Rough figures, taken from calculations and perturbed at random

- theta-Al<sub>2</sub>O<sub>3</sub>, Si on the Al site next to Si on the Al site: approximate DFT-HSE06 binding energy (positive if they attract) (between neutral defects) 1.62 eV
- C-type O<sub>3</sub>Y<sub>2</sub>, N on the O site next to an O vacancy: approximate DFT-HSE06 (remark: N_O–v_O(+6) has rearranged away from the named sites; N_O–v_O(+6) may not be converged) binding energy (positive if they attract) (N_O(+4) + v_O(+2) → N_O–v_O(+6)) -2.27 eV
- InGaZnO<sub>4</sub> (indium gallium zinc oxide) in P2/m, Sn on the In site next to a Zn vacancy, long-range-ordered alloy: approximate DFT-HSE06 (remark: Sn_In–v_Zn can rearrange into a lower defect; the host may rearrange around v_Zn(0)) binding energy (positive if they attract) (between neutral defects) 2.52 eV
- wurtzite ZnO in P63mc, Ga on Zn's site next to In on Zn's site: approximate DFT-HSE06 binding energy (positive if they attract) (Ga_Zn(+1) + In_Zn(+1) → Ga_Zn–In_Zn(+2)) -0.48 eV
- AlN (aluminum nitride), Si on the Al site next to an Al vacancy: approximate DFT-HSE06 (remark: v_Al can rearrange into a lower defect) binding energy (positive if they attract) (Si_Al(+1) + v_Al(-3) → Si_Al–v_Al(-2)) 2.2 eV
- c-BN, boron–nitrogen divacancy: approximate DFT-HSE06 (remark: v_N can rearrange into a lower defect) binding energy (positive if they attract) (v_B(-2) + v_N(+1) → v_B–v_N(-1)) 3.36 eV
- Ge, substitutional In impurity next to the F interstitial: approximate DFT-HSE06 binding energy (positive if they attract) (between neutral defects) 0.84 eV
- rutile SnO2 in P42/mnm, In on Sn's site next to Zn on Sn's site: approximate DFT-HSE06 binding energy (positive if they attract) (In_Sn(-1) + Zn_Sn(-1) → In_Sn–Zn_Sn(-2)) -0.29 eV
- rhombohedral LaAlO3 in R-3c, vacancy of La next to a vacancy of O: approximate DFT-HSE06 binding energy (positive if they attract) (v_La(-1) + v_O(+2) → v_La–v_O(+1)) 1.11 eV
- Si, substitutional Sb impurity next to the Cl interstitial: approximate DFT-HSE06 (remark: Sb_Si–Cl_i(+2) is lower with its parts further apart) binding energy (positive if they attract) (Fermi level at the valence band's top) -0.56 eV
- monoclinic HfO<sub>2</sub>, Mg on the Hf site next to Zr on the Hf site: approximate DFT-HSE06 binding energy (positive if they attract) (Fermi level at the conduction band's bottom) -0.13 eV
- HfZrO<sub>4</sub> (hafnium zirconium oxide) in Pc, Si on the Hf site next to an O vacancy, long-range-ordered alloy: approximate DFT-HSE06 (remark: some electrons of Si_Hf(-2) may be the host's own) binding energy (positive if they attract) (Si_Hf(-2) + v_O(0) → Si_Hf–v_O(-2)) 0.68 eV
- GaN (gallium nitride), Ga vacancy next to the F interstitial: approximate DFT-HSE06 (remark: v_Ga–F_i(0) can rearrange into a lower defect; v_Ga–F_i can rearrange into a lower defect; F_i can rearrange into a lower defect) binding energy (positive if they attract) (between neutral defects) 2.81 eV
- GaSb (gallium antimonide), antisite Ga on the Sb sublattice next to the H interstitial: approximate DFT-HSE06 binding energy (positive if they attract) (Ga_Sb(-2) + H_i(+1) → Ga_Sb–H_i(-1)) 1.34 eV
- 4H-CSi, As on the Si site next to O on the C site: approximate DFT-HSE06 binding energy (positive if they attract) (between neutral defects) 2.29 eV
- cubic diamond (C), substitutional B impurity next to a substitutional Sn impurity: approximate DFT-HSE06 binding energy (positive if they attract) (B_C(-1) + Sn_C(0) + h⁺ → B_C–Sn_C(0)) 1.15 eV
- monoclinic Ga<sub>2</sub>O<sub>3</sub>, Ge on the Ga site next to a Ga vacancy: approximate DFT-HSE06 (remark: v_Ga can rearrange into a lower defect) binding energy (positive if they attract) (Ge_Ga(+1) + v_Ga(-1) → Ge_Ga–v_Ga(0)) 0.87 eV
- sinoite (N<sub>2</sub>OSi<sub>2</sub>), Al on the Si site next to P on the Si site: approximate DFT-HSE06 binding energy (positive if they attract) (Al_Si(-1) + P_Si(+1) → Al_Si–P_Si(0)) 0.89 eV
- bixbyite In2O3 in Ia-3, Hf on In's site next to Si on In's site: approximate DFT-HSE06 binding energy (positive if they attract) (Hf_In(+1) + Si_In(+1) → Hf_In–Si_In(+2)) 0.06 eV
- monoclinic O<sub>2</sub>Zr, La on the Zr site next to Ta on the Zr site: approximate DFT-HSE06 binding energy (positive if they attract) (La_Zr(-1) + Ta_Zr(+1) → La_Zr–Ta_Zr(0)) 0.53 eV
- rutile GeO2 in P42/mnm, Ga on Ge's site next to interstitial H: approximate DFT-HSE06 binding energy (positive if they attract) (Fermi level at the valence band's top) 0.15 eV
- hexagonal La<sub>2</sub>O<sub>3</sub> in P-3m1, Si on the La site next to an O self-interstitial: approximate DFT-HSE06 binding energy (positive if they attract) (Si_La(+1) + O_i(0) → Si_La–O_i(+1)) -0.1 eV
- β-N<sub>4</sub>Si<sub>3</sub> in P6<sub>3</sub>/m, C on the N site next to C on the N site: approximate DFT-HSE06 binding energy (positive if they attract) (Fermi level at the conduction band's bottom) -0.71 eV
- molybdenite (MoS<sub>2</sub>) in P6<sub>3</sub>/mmc, F on the S site next to W on the Mo site: approximate DFT-HSE06 binding energy (positive if they attract) (F_S(-1) + W_Mo(0) → F_S–W_Mo(-1)) 0.32 eV